# Machine-learning estimates for real and hypothetical materials

Calculations on bilayer HfGeSe4 with ML-r²SCAN+rVV10 (remark: this method failed a lab check) yield an interfacial work of separation of 0.310 J m-2.

Calculations on Ca2AgPt3Si4 (space group P-4m2) with ML-DFT-r2SCAN yield an estimated band gap E$_g$ of 0.00 eV.

Calculations on ordered PtSn$_{0.25}$Si$_{0.75}$(10$\bar{1}$) surface (space group P2$_1$) with ML-DFT-r2SCAN yield a vacuum work function of 4.73 eV.

With ML-DFT-r2SCAN, we obtain for Mo3GaC2 (space group P63/mmc) an average linear thermal expansivity at T = 300 K of 7.7 ppm/°C.

Calculations on cubic NdSb(100) on orthorhombic OsAs$_2$(010) with ML-r²SCAN+rVV10 with HSE06 band edges (remark: this method failed a lab check; 4f levels left out) yield a Φ$_{Bn}$ of 0.20 eV.

Calculations on monolayer MoSe$_2$ contacted by CoSi$_2$(110) with ML-r²SCAN+rVV10 with HSE06 band edges (remark: this method failed a lab check) yield a Φ$_{Bn}$ of 0.68 eV.

Calculations on ordered Cd$_{0.2}$Zn$_{0.8}$Te(11$\bar{2}$0) surface (space group P3m1) with ML-RPBE yield a N adsorption energy (RPBE) of 2.23 eV.

Calculations on amorphous Hf65Nb35 with ML-DFT-r2SCAN (remark: a learned potential made the glass; the modulus is about 15% above a fully relaxed glass's) yield an elastic modulus of 85 GPa.

With ML-DFT-r2SCAN, we obtain for a-SiO$_2$/a-HfO$_2$ (oxide layer: 75% Sm + 25% Sr) (remark: a learned potential made the glass; this method failed a lab check; the HfO2 is largely crystalline) a gate threshold voltage shift of -0.714 V.

With ML-r²SCAN+rVV10 with HSE06 band edges, we obtain for tetragonal CaMoO$_4$(001) covered by tetragonal CuInS$_2$(103) a valence-band edge of CuInS$_2$ above that of CaMoO$_4$ of 3.35 eV.

With ML-DFT-r2SCAN, we obtain for amorphous 71Ta$_2$O$_5$·29Bi$_2$O$_3$ (remark: a learned potential made the glass) a low-frequency dielectric constant of 22.7.

Calculations on an interstitial H atom in Pt3 Se8 Ta2 (space group Pbam) (under the most favorable growth conditions for the defect) with ML-r²SCAN with HSE06 band edges (remark: further charges may be stable) yield an E$_{form}$ (E$_F$ at midgap) of 1.12 eV.

Calculations on β-AlGaO3/β-In0.25Ga1.75O3 on β-Al0.75Ga1.25O3(001) with an ML model of a dielectric-dependent hybrid+SOC (remark: this method failed a lab check) yield a conduction-band edge of β-In$_{0.25}$Ga$_{1.75}$O$_3$ above that of β-AlGaO$_3$ of -1.18 eV.

With ML-DFT-r2SCAN, we obtain for the V–F antisite pair in F1 Ge1 V1 (space group I4/mmm) (charge: 0) an energy required to interchange two atoms on nearby lattice sites of 3.12 eV.

With ML-r²SCAN+rVV10, we obtain for the antifluorite-structured Li$_2$O(111)/Ni(111) interface (remark: this method failed a lab check) an ideal work of separation (W$_{sep}$) of 0.73 J m-2.

Calculations on the YInO$_3$/YSc$_{0.5}$Al$_{0.5}$O$_3$ heterojunction, strained to KTaO$_3$ (001) with an ML model of a dielectric-dependent hybrid+SOC (remark: this method failed a lab check) yield a valence-band edge of YInO$_3$ above that of YAl$_{0.5}$Sc$_{0.5}$O$_3$ of 0.19 eV.

With ML-DFT-r2SCAN, we obtain for Ag1 Al1 Ca1 Se3 (space group P2$_1$/m) a hole effective mass m$_h$* of 0.66 m₀.

Calculations on monolayer GeS contacted by Al(100) with ML-r²SCAN+rVV10 yield an unrelaxed separation energy per unit area of 0.58 J m-2.

Calculations on Zn0.3125Cd0.6875Te/CdTe on CdTe(001) with ML-HSE06+SOC (remark: this method failed a lab check) yield a conduction-band edge of CdTe above that of Zn$_{0.3125}$Cd$_{0.6875}$Te of -0.09 eV.

With ML-DFT-r2SCAN, we obtain for Ag3 Sc2 Zn4 (space group P$\bar{3}$m1) a G of 25.3 GPa.

Calculations on amorphous Si32Ge12Te38S18 with ML-r²SCAN+rVV10 (remark: a learned potential made the glass) yield an elastic modulus of 22.5 GPa.

With ML-DFT-HSE06, we obtain for Ba4 C1 Ga1 N5(010) surface (space group P2$_1$/c) (from the bulk band edges) a VBM depth below vacuum of 2.32 eV.

With ML-r²SCAN+rVV10 with HSE06 band edges, we obtain for the rock salt-structured CaO(110)/Au(001) interface a Φ$_{Bn}$ of 2.82 eV.

With ML-r²SCAN+rVV10 with HSE06 band edges, we obtain for cubic GaAs(110) covered by tetragonal LaCuOS(001) a valence-band edge of LaCuOS above that of GaAs of 0.00 eV.

Calculations on C3 In3 N2 Si2 Ti10 (space group R3m) with ML-DFT-r2SCAN yield a ρ(300 K) of 31.5 μΩ-cm.

With ML-r²SCAN+rVV10, we obtain for Br3 In1 Mg1(001) surface (space group Pnma) a γ$_{surf}$ of 0.20 J m-2.

Calculations on Cs2KPuCl6 (space group P21/c) with ML-r²SCAN+rVV10 yield an estimated band gap E$_g$ of 1.16 eV.

Calculations on Li1 O3 Pb1 Rb1 (space group Cmcm) with ML-r²SCAN, quasi-harmonic to first order yield an α$_V$/3 at 300 K (r2SCAN) of 20.1 ppm/°C.

Calculations on Br1 Cu1 Hg1 Te1 (space group Pmma) with ML-DFT-r2SCAN yield a bulk modulus K of 27.2 GPa.

Calculations on In1 Te2 Ti1(0001) surface (space group R3m) with ML-RPBE yield a vacuum work function of 3.67 eV.

With ML-r²SCAN+rVV10, we obtain for As1 Sb1 Sn3 (space group C2/c) a formation energy per atom of 0.00 eV per atom.

With ML-r²SCAN+rVV10 with HSE06 band edges, we obtain for the orthorhombic perovskite-structured LaInO$_3$(100)/Ga(010) interface a Φ$_{Bn}$ of 1.15 eV.